Surrogate-model predictions

Li at a Hf site next to a Si_Hf substitution in monoclinic HfO2 (P21/c) was studied in surrogate HSE06 (remark: shallow levels aren't counted), where its -1/-3 level relative to the VBM equals 1.87 eV.